compound; symmetry; case; theory; remark; result
WSi2 (110) contact to 1L-BiOCl; -; -; ML-r2SCAN+rVV10; -; rigid work of separation 0.50 J m⁻²
Ba4ZrAs4; P21/c; -; ML-r2SCAN meta-GGA; -; electron effective mass m* 1.24 m_e
NaNiGa2; Cmcm; (010) face; ML-r2SCAN+rVV10; -; surface energy 0.53 J m⁻²
RhAsS; P21/c; (100) face, from the bulk band edges; ML-r2SCAN meta-GGA; -; VBM depth below vacuum 5.64 eV
KCl (100) grown on Na2HgO2 (001), coincidence cell 2; -; -; ML-r2SCAN+rVV10 with HSE06 band edges; -; valence-band offset (film minus the substrate) -2.33 eV
Cs3HBrCl; C2221; -; ML-r2SCAN+rVV10; -; effective hole mass 11.3 m_e
monolayer PbI2 on Os(0001); -; -; ML-r2SCAN+rVV10; -; rigid work of separation 0.61 J m⁻²
lanthanum borate; Pnma; (011) face; ML-r2SCAN meta-GGA; -; VBM depth below vacuum 5.51 eV
Sc2AsS; P4/nmm; neutral Sc vacancy, Sc-rich; ML-r2SCAN meta-GGA; -; formation enthalpy 1.54 eV
Mg4Zn2Cu9O15; C2; (112) surface; ML-r2SCAN meta-GGA; -; VBM depth below vacuum 5.01 eV
Y4V3ZnCu2O15; P21/c; (010) surface, from the bulk band edges; ML-HSE06 hybrid DFT; -; VBM depth below vacuum 5.67 eV
amorphous Si48Ca48Al4 oxynitride with 60% N; -; -; ML-r2SCAN with HSE06's shift; "a learned potential made the glass; this method failed a lab check"; predicted Tauc optical gap 4.31 eV